{"formula": "Ti₅Si₃ (0001) [P6₃/mcm] on Ta₂AlC (0001) [P6₃/mmc], fit 2", "xc": "ML-r2SCAN+rVV10", "remark": "this method failed a lab check", "interfacial work of separation [J m-2]": 4.55}
{"formula": "SiS₂ (010) [Ibam] on SrMg₂Sb₂ (101̄1) [P3̄m1]", "xc": "ML-r2SCAN+rVV10", "remark": "this method failed a lab check", "interfacial work of separation [J m-2]": 0.20}
{"formula": "CaNb₂O₄ (100) [Pbcm] on BN (110) [F4̄3m]", "xc": "ML-r2SCAN+rVV10", "remark": "this method failed a lab check", "interfacial work of separation [J m-2]": 0.83}
{"formula": "CoGa₃ (100) [P4₂/mnm] on CaHBr (001) [P4/nmm]", "xc": "ML-r2SCAN+rVV10", "remark": "this method failed a lab check", "interfacial work of separation [J m-2]": 0.26}
{"formula": "Fm-3m CaSe(100) on P-6m2 LiPd(10-10)", "xc": "ML-r2SCAN+rVV10", "remark": "this method failed a lab check", "interfacial work of separation [J m-2]": 1.24}
{"formula": "Fm-3m KBr(110) on Pnma SnS(100)", "xc": "ML-r2SCAN+rVV10", "remark": "this method failed a lab check", "interfacial work of separation [J m-2]": 0.26}
{"formula": "Ag (100) [Fm3̄m] on Sr₃SiO₅ (101) [P4/ncc]", "xc": "ML-r2SCAN+rVV10", "remark": "this method failed a lab check", "interfacial work of separation [J m-2]": 0.90}
{"formula": "Ga (100) [Cmce] on PrMg₂ (111) [Fd3̄m]", "xc": "ML-r2SCAN+rVV10", "remark": "this method failed a lab check", "interfacial work of separation [J m-2]": 2.26}